hexagonal K₂ZrSi₃O₉ (P6₃/m), Al substituting for Zr by ML-HSE06 (remark: further charges may be stable) => acceptor ionization energy (-/0) 1.22 eV
tetragonal NaAg₃Hg₂Ge₂S₈ (I4/mcm), Ag-site vacancy by ML-HSE06 (remark: further charges may be stable) => acceptor ionization energy (-/0) 0.07 eV
orthorhombic MgSiP₂ (Pna2₁), Mg-on-Si antisite defect by ML-r2SCAN with HSE06 band edges (remark: further charges may be stable) => acceptor ionization energy (-/0) 0.46 eV
NaSbS2 (C2/c), Sn on Sb's site by ML-r2SCAN with HSE06 band edges (remark: further charges may be stable) => acceptor ionization energy (-/0) 0.32 eV